Machine-learning estimates, not calculations

estimated r²SCAN+rVV10 predicts that Pt(111) on PtSi(111) (MnP structure) (remark: this method has passed no lab check, and failed one on pairs that react) has a work of interfacial separation per unit area of 3.65 J m-2.
estimated r²SCAN+rVV10 gives the hexagonal TiB2(0001)/tetragonal CdZnTe2(100) [zincblende (110)] interface (remark: this method failed a lab check: work of separation) an interface separation energy of 2.47 J m-2.
estimated r²SCAN+rVV10 predicts that the hexagonal LaCu2(0001)/hexagonal BN(0001) interface (remark: this method failed a lab check: work of separation) has an interface separation energy of 0.46 J m-2.
estimated r²SCAN+rVV10 gives the orthorhombic Ni2Ge(100)/cubic Ir3Ge7(110) interface an interface separation energy of 2.34 J m-2.
estimated r²SCAN+rVV10 gives the cubic Al(110)/hexagonal Ni3N(11-21) interface an interface separation energy of 3.42 J m-2.
estimated r²SCAN+rVV10 predicts that the trigonal GeO2(10-11)/cubic CsHgF3(100) interface has an interface separation energy of 1.44 J m-2.
estimated r²SCAN+rVV10 predicts that the cubic ScNiSb(110)/cubic Rb2S(110) interface has an interface separation energy of 0.99 J m-2.
estimated r²SCAN+rVV10 predicts that the cubic HfIr3(100)/tetragonal Sr2ZnN2(110) interface (remark: this method failed a lab check: work of separation) has an interface separation energy of 2.17 J m-2.